Approximate values from a learned model (not calculations).

formula	method	remark	valence band discontinuity ΔEv (positive if higher in the first layer) [eV]
β-InLuO₃/β-In₂O₃ heterojunction on a (010) β-Ga₂O₃ substrate	an ML model of a dielectric-dependent hybrid + SOC	this method failed a lab check	0.45
β-(Al₀.₂₅Ga₀.₇₅)₂O₃/β-(Al₀.₆₂₅Ga₀.₃₇₅)₂O₃ heterojunction on a (2̄01) β-Al₀.₅Ga₁.₅O₃ substrate	an ML model of a dielectric-dependent hybrid + SOC	this method failed a lab check	0.26
β-(Al₀.₇₅In₀.₂₅)₂O₃/β-(Al₀.₇₅Ga₀.₂₅)₂O₃ heterojunction on a (001) β-Al₀.₅Ga₁.₅O₃ substrate	an ML model of a dielectric-dependent hybrid + SOC	this method failed a lab check	0.12
KNb₀.₅Sb₀.₅O₃/BaTi₀.₇₅Ge₀.₂₅O₃ heterojunction on a (001) BaTiO₃ substrate	an ML model of a dielectric-dependent hybrid + SOC	this method failed a lab check	-0.50
NaSbO₃/CaHf₀.₅Ti₀.₅O₃ heterojunction on a (001) LSAT substrate	an ML model of a dielectric-dependent hybrid + SOC	this method failed a lab check	-0.81
β-(Al₀.₇₅Ga₀.₂₅)₂O₃/β-AlGaO₃ heterojunction on a (001) β-Al₁.₂₅Ga₀.₇₅O₃ substrate	an ML model of a dielectric-dependent hybrid + SOC	this method failed a lab check	-0.17
SrZr₀.₂₅Hf₀.₇₅O₃/SrSnO₃ heterojunction on a (001) LaScO₃ substrate	an ML model of a dielectric-dependent hybrid + SOC	this method failed a lab check	0.10
BaHf₀.₇₅Ti₀.₂₅O₃/LaLu₀.₇₅Y₀.₂₅O₃ heterojunction on a (001) LaScO₃ substrate	an ML model of a dielectric-dependent hybrid + SOC	this method failed a lab check	-0.59
Sr₀.₅Pb₀.₅TiO₃/K₀.₅Na₀.₅NbO₃ heterojunction on a (001) CaSnO₃ substrate	an ML model of a dielectric-dependent hybrid + SOC	this method failed a lab check	1.03
YInO3/KNbO3 on GdScO3(001)	an ML model of a dielectric-dependent hybrid + SOC	this method failed a lab check	0.08
LaGaO3/YGaO3 on NdGaO3(001)	an ML model of a dielectric-dependent hybrid + SOC	this method failed a lab check	0.08
LaSc₀.₂₅In₀.₇₅O₃/SrZr₀.₂₅Ge₀.₇₅O₃ heterojunction on a (001) KTaO₃ substrate	an ML model of a dielectric-dependent hybrid + SOC	this method failed a lab check	0.14
β-Al0.5In0.25Ga1.25O3/β-Al0.5In0.5GaO3 on β-Ga2O3(−201)	an ML model of a dielectric-dependent hybrid + SOC	this method failed a lab check	-0.26
Ca0.5Pb0.5SnO3/BiSc0.5Lu0.5O3 on Ba0.5Pb0.5TiO3(001)	an ML model of a dielectric-dependent hybrid + SOC	this method failed a lab check	-0.26
BaTiO₃/SrZr₀.₂₅Ti₀.₇₅O₃ heterojunction on a (001) BaSnO₃ substrate	an ML model of a dielectric-dependent hybrid + SOC	this method failed a lab check	0.22
KTa0.5Nb0.5O3/Ba0.5Sr0.5Hf0.25Ti0.75O3 on NdGaO3(001)	an ML model of a dielectric-dependent hybrid + SOC	this method failed a lab check	-0.22